Throughout this document, values are a machine-learned model's estimates of what the named functional would produce, not calculations or measurements. Some random noise has been added.

If you need the bulk-to-interface transfer energy (dopant energy at the best interface site minus that in the semiconductor) for an extra N atom between lattice sites at the interface that Si(001) forms with YGa6 (remark: an idealized interface), ML-r2SCAN gives -2.9 eV.
We report the ML-r2SCAN interfacial segregation energy for a single Zn interstitial at the interface of YRh5 on Ge(111) (remark: an idealized interface) as -1.74 eV.
The ML-r2SCAN number for the interfacial dopant segregation energy of an interface between NiAs2 and Si(001) containing substitutional Be (remark: an idealized interface) is -1.32 eV.
With the ML-r2SCAN functional, the bulk-to-interface segregation energy for a single As atom replacing Si at the boundary between Si(111) and a film of Nb3Ge (remark: an idealized interface) works out to -1.34 eV.
Modelling the V3Ge/Si(111) heterointerface hosting one H atom in an interstitial position (remark: an idealized interface) with ML-r2SCAN, one finds that the segregation energy (best interface site versus semiconductor bulk, negative values favour pile-up) is -1.3 eV.
With exchange and correlation described by ML-r2SCAN, the segregation energy (energy change on moving the dopant from inside the semiconductor to its most stable interface site) for the Pd_i defect sitting between the CoSi2 film and the Si(110) surface (remark: an idealized interface) is about -0.9 eV.
The interfacial dopant segregation energy for a single Fe interstitial at the Sr/Si(111) interface (remark: an idealized interface), according to ML-r2SCAN, is -1.5 eV.
With the ML-r2SCAN functional, the segregation energy (dopant energy at the best interface site minus that inside the semiconductor) for substitutional P on the Si site at an interface site in the amorphous Ga2O3/Si3Ge(001) stack (remark: an idealized interface; a learned potential made the glass) works out to about -1.2 eV.
For P on a host lattice site sitting between the amorphous Ho0.7Si0.3O1.41N0.16 film and the Ge(001) surface (remark: an idealized interface; a learned potential made the glass), the ML-r2SCAN interface segregation energy (referenced to the dopant inside the semiconductor, negative if the best interface site attracts it) is -1.6 eV.
For reference, the ML-r2SCAN energy of segregation (dopant at the optimal interface site minus dopant in the semiconductor) for Al on the Ge sublattice at an interface site in the Re/Ge(001) stack (remark: an idealized interface) is -0.9 eV.
For the segregation energy (energy change on moving the dopant from inside the semiconductor to its most stable interface site) for a single Te atom replacing Ge at the interface of Rh on Ge(110) (remark: an idealized interface), the ML-r2SCAN value is -2.19 eV.
Result for Ni3Si on Ge(111) with Zn on the Ge sublattice at the interface (remark: an idealized interface), ML-r2SCAN level, segregation energy per dopant atom: about -0.79 eV.
Using ML-r2SCAN, we find that the dopant segregation energy for one Sn atom in place of a host Si atom at the interface of NiGe on Si(110) (remark: an idealized interface) is about 0.1 eV.
This section concerns an interface between RhGe (MnP type) and Ge(001) containing Sb on the Ge sublattice (remark: an idealized interface), whose best-site segregation energy in ML-r2SCAN is -1.60 eV.
